To the reader: each result here is what a machine-learned model estimates the named functional would give, not a calculation or measurement. Some random noise has been added.

In estimated r²SCAN, the bulk-to-interface transfer energy (dopant energy at the best interface site minus that in the semiconductor) associated with As at a site normally held by Si at the junction of VSi2 and Si(110) (remark: an idealized interface) is -0.6 eV.
In the case of the Zr interstitial at the Si(111) face beneath a layer of Nb3Ga (relaxed from COD 1522559) (remark: an idealized interface), the segregation energy per dopant atom from estimated r²SCAN is -3.11 eV.
Note on the Ni interstitial at the plane of contact between Ga2O3 and Si(100) (remark: an idealized interface; a learned potential made the glass): segregation energy per atom (most stable interface position minus a position inside the semiconductor) with estimated r²SCAN is -0.02 eV.
Within the estimated HSE06 approximation, the binding energy (positive if they attract) (between neutral defects) for a Fe atom occupying a Cd lattice site adjacent to a F atom occupying a Te lattice site (Fe_Cd–F_Te) in zinc-blende cadmium telluride takes the value 0.45 eV.
Using estimated r²SCAN, we find that the interface segregation energy (lowest-energy interface site minus semiconductor bulk site) for the Pd_i defect at the Ca/Si(110) interface (remark: an idealized interface) is about -2.0 eV.
Entry for Be substituting for Si placed at the Er3Si5-on-Si(110) interface (remark: an idealized interface): estimated r²SCAN energy of segregation (dopant at the optimal interface site minus dopant in the semiconductor) = -1.5 eV.
System: the Coᵢ–Fe_La pair in rhombohedral LaAlO₃; functional: estimated HSE06; association energy (energy released on pairing) for neutral pair from neutral constituents: about 2.42 eV.
Next is Cr on Ge's site next to interstitial Hf in zinc-blende SiGe (F-43m, an ordered alloy), where estimated HSE06 puts the E_bind for neutral defects (positive = bound) at 2.68 eV.
Our estimated r²SCAN estimate of the dopant segregation energy (positive if the dopant prefers the semiconductor interior to every interface site) for a substitutional Ga atom at the boundary between Si3Ge(001) and a film of Al2O3 (remark: an idealized interface; a learned potential made the glass) is about 0.15 eV.
For interstitial Ti added to the C4V cluster in diamond cubic Si (remark: all defects neutral), we find the estimated HSE06 interstitial trapping energy to be 3.7 eV.
With estimated HSE06, the binding energy of the complex (neutral defects, > 0 is attractive) for an interstitial Cl atom paired with an interstitial vanadium atom in Si is about 0.4 eV.
The value we adopt for the estimated r²SCAN dopant segregation energy of the Al interstitial at the Si(111) face beneath a layer of ReSi (remark: an idealized interface) is -2.06 eV.
